Properties predicted by machine learning for materials that may not exist:

Calculations on In3Pt12W [P2] with ML-r2SCAN yield an ωp of 2.60 eV.
With ML-r2SCAN, we obtain for Nb2S3 [P21/m] an ωp of 2.09 eV.
Calculations on Ir4Nb3V [P2/m] with ML-r2SCAN yield an ωp of 5.39 eV.
With ML-r2SCAN, we obtain for Mg8NiRu2 [C2/m] an ωp of 3.57 eV.
Calculations on Pt2SnSr2 [Fdd2] with ML-r2SCAN yield an ωp of 2.01 eV.
Calculations on Ti5Zn2Ga [I4/mmm] with ML-r2SCAN, from the Fermi surface yield a mean plasma energy ħω_p of 2.91 eV.
With ML-r2SCAN+rVV10, from the Fermi surface, we obtain for Al2PbTl [P4/mmm] a mean plasma energy ħω_p of 8.79 eV.
Calculations on HfLa3Zn2 [P4/mmm] with ML-r2SCAN yield an ωp of 3.37 eV.